These calculated values have been blurred a little, so none is exact

| formula | space group | case | theory | remark | result |
|---|---|---|---|---|---|
| Si | - | Au–Na defect pair (Au_{Si}–Naᵢ) | approximate DFT-HSE06 | - | binding energy (positive if they attract) (Au_Si(-1) + Na_i(+1) + 2 e⁻ → Au_Si–Na_i(-2)) 1.15 eV |
| o-HfO₂ | Pca2₁ | Sr–Ta defect pair (SrHf–TaHf) | approximate DFT-HSE06 | - | binding energy (positive if they attract) (Sr_Hf(-2) + Ta_Hf(+1) → Sr_Hf–Ta_Hf(-1)) 0.17 eV |
| HfZrO4 | Pc | La on Hf's site next to Ti on Hf's site, an ordered alloy | approximate DFT-HSE06 | - | binding energy (positive if they attract) (La_Hf(-1) + Ti_Hf(0) → La_Hf–Ti_Hf(-1)) 0.42 eV |
| O1 Zn1 | - | Ag–vacancy defect pair (AgZn–VO) | approximate DFT-HSE06 | - | transition level above valence band (+2/+1) 0.25 eV |
| monoclinic ZrO₂ | P2₁/c | Mg–vacancy defect pair (MgZr–VO) | approximate DFT-HSE06 | the host may rearrange around Mg_Zr–v_O(+2) | transition level above valence band (+2/0) 0.75 eV |
| InGaZnO4 | P2/m | Zn on Ga's site next to Zn on Ga's site, an ordered alloy | approximate DFT-HSE06 | - | binding energy (positive if they attract) (Zn_Ga(-1) + Zn_Ga(0) → Zn_Ga–Zn_Ga(-1)) -0.11 eV |
| Al1 N1 | - | C–Zr defect pair (CN–ZrAl) | approximate DFT-HSE06 | - | transition level below conduction band (0/-1) 0.43 eV |
| 4H-SiC | - | Al–N defect pair (AlSi–NC) | approximate DFT-HSE06 | - | binding energy (positive if they attract) (between neutral defects) 4.83 eV |
| α-quartz GeO₂ | - | Al–N defect pair (AlGe–NO) | approximate DFT-HSE06 | - | binding energy (positive if they attract) (Al_Ge(-1) + N_O(-1) → Al_Ge–N_O(-2)) -1.47 eV |
| Ga1 N1 | - | B–Be defect pair (B_{Ga}–Beᵢ) | approximate DFT-HSE06 | - | binding energy (positive if they attract) (B_Ga(0) + Be_i(+2) → B_Ga–Be_i(+2)) 1.01 eV |
| diamond-cubic Ge | Fd-3m | C on Ge's site next to interstitial H | approximate DFT-HSE06 | at or just beyond a band edge in HSE06 | transition level below conduction band (+1/0) 0.48 eV |